Approximate values from a learned model for possibly hypothetical materials (not simulated directly)

When orthorhombic NaPr₃Ge₄O₁₃ (Immm) is calculated with ML-r²SCAN, the static permittivity is 18.4.
When monoclinic C₃H₆O₂ (P2₁/c) is calculated with ML-r²SCAN and r²SCAN+rVV10, the static permittivity is 3.62.
When tetragonal LiAgIn₂Se₄ (I4̄) is calculated with ML-r²SCAN and r²SCAN+rVV10, the static permittivity is 9.3.
We ran ML-r²SCAN on MgY2S4 (C2) and found that its static permittivity is 14.5.
When tetragonal RbLiTe (P4/nmm) is calculated with ML-r²SCAN and HSE06, the static permittivity is 7.7.
We ran ML-PBE0 on triclinic H₂Ag₃KTa₂O₈ (P1) and found that its static permittivity is 16.8.
When CdZn7O8 (Cm) is calculated with ML-r²SCAN, the static permittivity is 9.6.
We ran ML-r²SCAN on monoclinic Bi₂MoO₆ (C2) and found that its static permittivity is 33.2.
When cubic CaLu₂O₄ (Fd3̄m) is calculated with ML-r²SCAN, the static permittivity is 12.7.
We ran ML-r²SCAN and PBEsol+U on monoclinic LiMgAlSe₃ (Cc) and found that its static permittivity is 7.3.
We ran ML-r²SCAN on ErVO4 (I41/a) and found that its static permittivity is 15.6.
We ran ML-r²SCAN and HSE06 on RaThP2 (R-3m) and found that its static permittivity is 35.6.
We ran ML-r²SCANh on In2AlP3 (P3m1) and found that its static permittivity is 10.8.
When trigonal CaPtTeO₆ (P312) is calculated with ML-r²SCAN, the static permittivity is 9.0.
We ran ML-r²SCAN on triclinic Na₂ZrTi₆O₁₅ (P1̄) and found that its static permittivity is 32.3.
We ran ML-r²SCAN+U and HSE06 on CdMoAsPO7 (P-1) and found that its static permittivity is 11.8.
We ran ML-r²SCAN on LiMnP (R-3m) and found that its static permittivity is 14.0.
We ran ML-r²SCAN on monoclinic Sb₄P₃O₁₆Se (Cm) and found that its static permittivity is 19.5.
When Sc2Si4O11 (C2221) is calculated with ML-r²SCAN+U+rVV10, with HSE06's ε∞, the static permittivity is 8.1.
When Y2Mn2O3Se2 (I4/mmm) is calculated with ML-r²SCAN and HSE06, the static permittivity is 29.2.
We ran ML-r²SCAN and r²SCAN+rVV10 on BaAg4Te3 (P4/mmm) and found that its static permittivity is 23.4.
We ran ML-r²SCAN and HSE06 on monoclinic RaH(SiO₃)₂ (C2/c) and found that its static permittivity is 7.3.
When monoclinic Cs₅Ca₁₀Br₂Cl₂F₂₁ (C2/m) is calculated with ML-r²SCAN and HSE06, the static permittivity is 7.8.
We ran ML-r²SCAN on Pr4O4(PO4)F (Pmn21) and found that its static permittivity is 15.5.
We ran ML-r²SCAN0 on monoclinic CaScCF (C2/m) and found that its static permittivity is 22.4.
We ran ML-r²SCAN on orthorhombic MgBiO(BO₃) (Pnma) and found that its static permittivity is 13.2.
We ran ML-r²SCAN on trigonal ordered Ge₀.₆₂₅Si₀.₃₇₅O₂ (P3₁21) and found that its static permittivity is 5.41.
When cubic sodium orthophosphate (P4̄3n) is calculated with ML-r²SCAN, the static permittivity is 5.42.
We ran ML-r²SCAN on cubic Cd₄Be₃Si₃O₁₂Te (P4̄3n) and found that its static permittivity is 7.8.
We ran ML-r²SCAN on TmBi2O4At (P4/mmm) and found that its static permittivity is 27.8.
When orthorhombic magnesium diselenite (Pbcn) is calculated with ML-r²SCAN, the static permittivity is 8.7.
We ran ML-r²SCAN+U on TiZnNiPtO6 (Pc) and found that its static permittivity is 19.4.